Estimates for ideal, clean interfaces

rock-salt NbN(100) on cubic GeTe(111); ML-r²SCAN+rVV10 (remark: this method failed a lab check: work of separation); work per unit area to separate the interface into two free surfaces: 0.97 J/m²
CoB(210) on SrP(10-10); ML-r²SCAN+rVV10 (remark: this method failed a lab check: work of separation); work per unit area to separate the interface into two free surfaces: 2.12 J/m²
Mo2N(101) on Ni2Ge(001); ML-r²SCAN+rVV10; work per unit area to separate the interface into two free surfaces: 4.98 J/m²
SrTiO3(100) on CoAsS(010); ML-r²SCAN+rVV10; work per unit area to separate the interface into two free surfaces: 0.8 J/m²
K2HgO2(001) on Na2S(111); ML-r²SCAN+rVV10; work per unit area to separate the interface into two free surfaces: 0.53 J/m²
Be(0001) deposited on scheelite-type BaWO4(001); ML-r²SCAN+rVV10 (remark: this method failed a lab check: a work of adhesion's change between two substrates); reversible work per unit area to separate the interface into two free surfaces: 0.52 J/m²
Ag(100) on AgGaS2(103); ML-r²SCAN+rVV10 (remark: this method failed a lab check: work of separation); work per unit area to separate the interface into two free surfaces: 1.07 J/m²
Ru(0001) on rhombohedral Ga2O3(0001); ML-r²SCAN+rVV10 (remark: this method failed a lab check: work of separation); work per unit area to separate the interface into two free surfaces: 1.58 J/m²
P4/mmm FeNi(101) on Pmmn Cu3Al(021); ML-r²SCAN+rVV10; work per unit area to separate the interface into two free surfaces: 3.66 J/m²
Sb2Te(0001) on AgAlTe2(110); ML-r²SCAN+rVV10 (remark: this method failed a lab check: work of separation); work per unit area to separate the interface into two free surfaces: 0.21 J/m²
I4/m Nb5Se4(110) on Pm-3n Mo3Si(100); ML-r²SCAN+rVV10; work per unit area to separate the interface into two free surfaces: 2.19 J/m²
Ba2Nb5O9(001) on Ru4Si3(001); ML-r²SCAN+rVV10; work per unit area to separate the interface into two free surfaces: 1.64 J/m²
Fm-3m Rh(111) on P4/nmm PrOI(001); ML-r²SCAN+rVV10 (remark: this method failed a lab check: work of separation); work per unit area to separate the interface into two free surfaces: 0.62 J/m²
A15 W(110) on VH2(111); ML-r²SCAN+rVV10; work per unit area to separate the interface into two free surfaces: 4.04 J/m²
ZnTe(110) on Xe(110); ML-r²SCAN+rVV10; work per unit area to separate the interface into two free surfaces: 0.19 J/m²
MnSe(100) on NaTmS2(10-14); ML-r²SCAN+rVV10; work per unit area to separate the interface into two free surfaces: 1.18 J/m²
ZrSe2(0001) on zinc-blende BN(110); ML-r²SCAN+rVV10; work per unit area to separate the interface into two free surfaces: 0.29 J/m²
P-62m Pd2Si(11-21) on Im-3m Fe(110); ML-r²SCAN+rVV10; work per unit area to separate the interface into two free surfaces: 3.78 J/m²
MnS(100) on MgSiN2(100); ML-r²SCAN+rVV10; work per unit area to separate the interface into two free surfaces: 1.16 J/m²
NiAl(110) on CaCl2(110); ML-r²SCAN+rVV10 (remark: this method failed a lab check: work of separation); work per unit area to separate the interface into two free surfaces: 0.32 J/m²
MnIr(110) on LaOBr(001); ML-r²SCAN+rVV10 (remark: this method failed a lab check: work of separation); work per unit area to separate the interface into two free surfaces: 0.52 J/m²
Pm-3m PdCu3(110) on Cmc21 BaZnF4(010); ML-r²SCAN+rVV10 (remark: this method failed a lab check: work of separation); work per unit area to separate the interface into two free surfaces: 0.54 J/m²
TiIr3(110) on Co2FeAl(100); ML-r²SCAN+rVV10; work per unit area to separate the interface into two free surfaces: 4.85 J/m²
Tl(0001) on B-ended MgB2(0001) (aluminium diboride structure); ML-r²SCAN+rVV10 (remark: this method has passed no lab check, and failed one on pairs that react); reversible work per unit area to separate the interface into two free surfaces: 1.94 J/m²
P63/mmc V2AlC(0001) on I-42d MgSiAs2(001); ML-r²SCAN+rVV10 (remark: this method failed a lab check: work of separation); work per unit area to separate the interface into two free surfaces: 3.08 J/m²
WP2(111) on IrGe(001); ML-r²SCAN+rVV10; work per unit area to separate the interface into two free surfaces: 2.97 J/m²
Ca2Pt3O8(0001) on ScCl3(0001); ML-r²SCAN+rVV10; work per unit area to separate the interface into two free surfaces: 0.35 J/m²
SrTl(110) on Ce2N2Se(01-11); ML-r²SCAN+rVV10 (remark: this method failed a lab check: work of separation); work per unit area to separate the interface into two free surfaces: 1.1 J/m²
TiRe(100) on SrHBr(001); ML-r²SCAN+rVV10 (remark: this method failed a lab check: work of separation); work per unit area to separate the interface into two free surfaces: 0.6 J/m²
TiIr3(111) on Li2AgSb(110); ML-r²SCAN+rVV10 (remark: this method failed a lab check: work of separation); work per unit area to separate the interface into two free surfaces: 2.53 J/m²
V(110) on KLaO2(0001); ML-r²SCAN+rVV10 (remark: this method failed a lab check: work of separation); work per unit area to separate the interface into two free surfaces: 0.43 J/m²
I4/mmm TiAl3(112) on Fm-3m HfO2(110); ML-r²SCAN+rVV10 (remark: this method failed a lab check: work of separation); work per unit area to separate the interface into two free surfaces: 1.54 J/m²